ML estimates for real and hypothetical materials.

When a Fm3̄m YB₁₂(100)/P6₃/mmc ScAl₃C₃(0001) junction is calculated with ML-r2SCAN+rVV10 (remark: this method failed a lab check), the ideal work of separation is 2.55 J/m2.
We ran ML-r2SCAN+rVV10 on a F4̄3m NiMnSb(111)/P2/c Lu₂WO₆(101) junction (remark: this method failed a lab check) and found that its ideal work of separation is 1.54 J/m2.
When a Fm3̄m Al(111)/Immm CsO(010) junction is calculated with ML-r2SCAN+rVV10 (remark: this method failed a lab check), the ideal work of separation is 0.81 J/m2.
When a Fddd RuAl₂(001)/Pna2₁ BeSiN₂(100) junction is calculated with ML-r2SCAN+rVV10 (remark: this method failed a lab check), the ideal work of separation is 2.34 J/m2.
We ran ML-r2SCAN+rVV10 on a Fm3̄m SrF₂(110)/Fm3̄m Co₂MnSi(110) junction (remark: this method failed a lab check) and found that its ideal work of separation is 0.70 J/m2.
We ran ML-r2SCAN+rVV10 on a P6₃/mmc PdTe(101̄0)/R3̄m Pt₂Te₃(0001) junction (remark: this method failed a lab check) and found that its ideal work of separation is 0.42 J/m2.
When Pm-3n Nb3Pt(100) on P42/mnm TiO2(100) is calculated with ML-r2SCAN+rVV10 (remark: this method failed a lab check), the ideal work of separation is 2.41 J/m2.
When P4/nmm Ba2OTe(001) on I4/mmm Pt2Si(112) is calculated with ML-r2SCAN+rVV10 (remark: this method failed a lab check), the ideal work of separation is 1.00 J/m2.
We ran ML-r2SCAN+rVV10 on a Pm3̄m HoMg(110)/Pm3̄m ScAl₃(100) junction (remark: this method failed a lab check) and found that its ideal work of separation is 2.40 J/m2.
We ran ML-r2SCAN+rVV10 on R3m MoS2(0001) on Cmc21 Zn2PN3(100) (remark: this method failed a lab check) and found that its ideal work of separation is 0.46 J/m2.
When a P4₂/mnm SnO₂(101)/I4₁/a CaMoO₄(112) junction is calculated with ML-r2SCAN+rVV10 (remark: this method failed a lab check), the ideal work of separation is 1.42 J/m2.
We ran ML-r2SCAN+rVV10 on a P6₃/mmc Nb₄AlC₃(0001)/P2₁3 PtAl(110) junction (remark: this method failed a lab check) and found that its ideal work of separation is 4.05 J/m2.
We ran ML-r2SCAN+rVV10 on a Fd3̄m SrPd₂(100)/P3̄m1 SnS₂(0001) junction (remark: this method failed a lab check) and found that its ideal work of separation is 1.78 J/m2.
When a P3₁21 Te(101̄0)/F4̄3m CdTe(111)B junction is calculated with ML-r2SCAN+rVV10 (remark: this method failed a lab check), the ideal work of separation is 0.36 J/m2.
We ran ML-r2SCAN+rVV10 on a Fd3̄m TiW(111) [bcc (111)]/R3̄m LaSb₅O₁₂(101̄1) junction (remark: this method failed a lab check) and found that its ideal work of separation is 4.70 J/m2.
We ran ML-r2SCAN+rVV10 on a P4/mmm FePd(001)/Ia3̄ Lu₂O₃(100) junction (remark: this method failed a lab check) and found that its ideal work of separation is 1.81 J/m2.
When a Fm3̄m Al(111)/I4₁/a SrAu₂O₄(100) junction is calculated with ML-r2SCAN+rVV10 (remark: this method failed a lab check), the ideal work of separation is 5.44 J/m2.
We ran ML-r2SCAN+rVV10 on a P6₂22 NbSi₂(101̄0)/Pnma GeS(001) junction (remark: this method failed a lab check) and found that its ideal work of separation is 1.56 J/m2.
When a P6₃/mmc Ti(101̄0)/R3̄m RbTmO₂(101̄4) junction, fit 2 is calculated with ML-r2SCAN+rVV10 (remark: this method failed a lab check), the ideal work of separation is 1.56 J/m2.
When a Pm3̄m RuAl(110)/Cm AlGa₃N₄(010) [wurtzite (11-20)] junction is calculated with ML-r2SCAN+rVV10 (remark: this method failed a lab check), the ideal work of separation is 2.36 J/m2.
When a R3̄ BaSnF₆(101̄0)/P3̄m1 BaMg₂As₂(0001) junction is calculated with ML-r2SCAN+rVV10 (remark: this method failed a lab check), the ideal work of separation is 0.75 J/m2.
When a Pnma SrZrO₃(010)/Cmcm YGe₃(010) junction is calculated with ML-r2SCAN+rVV10 (remark: this method failed a lab check), the ideal work of separation is 2.16 J/m2.
We ran ML-r2SCAN+rVV10 on C2/c Pd5B2(100) on P-31m SrSb2O6(11-20), fit 2 (remark: this method failed a lab check) and found that its ideal work of separation is 2.06 J/m2.
When a P4/nmm PbClF(001)/I4/mmm Bi₂O₂Se(101) junction is calculated with ML-r2SCAN+rVV10 (remark: this method failed a lab check), the ideal work of separation is 0.27 J/m2.